At the ML-r²SCAN level, AlInSc4C2 (No. 187) shows a plasma energy ħω_p of 4.03 eV.
At the ML-r²SCAN level, Ni5Ga3 (Cmmm) shows a plasma energy ħω_p of 4.10 eV.